We used a machine-learned model to estimate what the named method would give for every value below; these are not calculations or measurements. Some random noise has been added.

The pair binding energy that surrogate HSE06 assigns to an extra Zr atom between lattice sites and the Hf-on-Ge substitution side by side in SiGe, ordered as zinc blende (the real alloy is random) (remark: all defects neutral) is 1.18 eV.
Note on an interface between amorphous Zn0.7Zr0.3O1.3 and Si(001) containing Mn at an interstitial site (remark: an idealized interface; a learned potential made the glass): dopant segregation energy (best interface site relative to the semiconductor interior, negative if the interface is preferred) with surrogate r2SCAN is 0.0 eV.
Within the surrogate r2SCAN approximation, the interfacial segregation energy for the Na_i defect where RuZn3 meets Si(001) (remark: an idealized interface) takes the value about -2.4 eV.
With surrogate HSE06, the defect-defect binding energy for a single Cu interstitial and a single Na interstitial on neighbouring sites in zinc-blende ZnTe (remark: all defects neutral) is 0.9 eV.
Here the pair binding energy (energy of the isolated neutral defects minus that of the neutral pair) for Bi occupying one S site in the first coordination shell of an added Nb atom on top of the layer in monolayer MoS2 is given by surrogate HSE06 as 0.1 eV.
Based on surrogate HSE06, the association energy (energy released on pairing, with all species neutral) for the first-neighbour pair formed by an interstitial Ru atom and Nb occupying one Si site in SiGe, ordered as zinc blende (the real alloy is random) is estimated at about 1.0 eV.
The surrogate r2SCAN result for the interfacial segregation energy of Mg occupying one Si site at an interface site in the Ga/Si(111) stack (remark: an idealized interface) is about -1.25 eV.
What does surrogate HSE06 give for the interstitial-to-cluster binding energy of a dopant-vacancy complex of composition InV in silicon with interstitial Mn attached (remark: all defects neutral)? 1.9 eV.
The surrogate r2SCAN dopant segregation energy (positive if the dopant prefers the semiconductor interior to every interface site) for a single Te atom replacing Si at the boundary between Si(001) and a film of TaGe2 (remark: an idealized interface) is -1.4 eV.
Surrogate HSE06 | interstitial Zn in the first coordination shell of a single Cl atom replacing F in fluorite CaF2 | pairing energy (isolated neutral defects minus neutral pair, positive if bound) | 0.08 eV
Based on surrogate HSE06, the defect-defect binding energy for a complex of a single Si atom replacing Zn and Pd occupying one Zn site at nearest-neighbour separation in ZnO (P63mc) (remark: all defects neutral) is estimated at 2.2 eV.
In the case of a film of Al(111) on rutile-type MgF2(110) with an amount of Cl equivalent to 0.17 ML at the interface (remark: not checked against measurements), the interfacial work of separation from surrogate r2SCAN is about 0.3 J/m2.
We consider V-ended aluminium diboride-type VB2(0001) covered first with 3.7 atoms/nm² of Ti and then with Ru(0001) (remark: not checked against measurements), for which the surrogate r2SCAN relaxed work of adhesion is 4.2 J/m2.
If you need the pair stabilization energy (energy saved by combining two neutral defects into a neutral complex) for the Hf interstitial adjacent to the Bi_Si substitutional defect in SiGe, ordered as zinc blende (the real alloy is random), surrogate HSE06 gives 0.16 eV.
For the Sc(0001)/W2C(111) (ζ-Fe2N structure) junction incorporating B at a dose of 1.2e15 cm^-2 (remark: this method has passed no lab check, and failed one on pairs that react), the interfacial work of separation (both surfaces relaxed, impurity retained by the one that binds it more strongly) at the surrogate r2SCAN+rVV10 level of theory is 3.41 J/m2.
Q: What is the surrogate HSE06 complex binding energy (sum of the two neutral formation energies minus that of the neutral pair) for an adsorbed S atom and the Sb-on-Se substitution in adjacent positions in the monolayer MoSe2 lattice? A: about 0.8 eV.
The short answer is that the surrogate r2SCAN work of separation (relaxed, with the impurity staying on whichever surface gives the lower energy) for MoSi2(001) (molybdenum disilicide structure) coated with Cu(001), with 7.8 Cl atoms per square nanometre at the boundary (remark: not checked against measurements) is 0.5 J/m².
